# Surrogate-model predictions

Task: estimate the ML-r²SCAN shifted to the HSE06 gap result for Ba₂AcVN₄ [Pmn2₁].
Answer: reciprocal dispersive power 10